Estimates, from a fitted model

Columns: ML-estimated melting point [K]; ML-estimated Hill shear modulus [GPa]; ML-estimated hardness [gigapascals]; ML-estimated polycrystalline bulk modulus [gigapascals]
Se3Cl2: 390, 6.0, 0.54, 11.3
In2PdBr8: 500, 6.2, 0.82, 11.6
Tb4Bi3: 2000, 31.6, 2.18, 64
FeZnF4: 1200, 34.2, 2.93, 98
HoPt3Si: 1900, 71, 6.1, 171
AgReS4: 1000, 18.0, 2.47, 40.7
Ga2Ag4Se5: 1000, 15.0, 1.41, 47.8
GdCoO3: 2000, 93, 11.2, 177
CsAuI4: 640, 5.5, 0.71, 11.3
MnTl2O2: 1000, 15.9, 1.78, 31.7
MgAu2O4: 1400, 63, 7.4, 141
FeAlLa3S7: 1700, 26.7, 3.49, 62
SrCu2: 960, 20.3, 2.37, 48.9
ScNb: 1900, 35.3, 1.54, 94
La8Al2MoO6: 1800, 43.0, 5.4, 89
Ta2Te: 2100, 35.2, 3.08, 73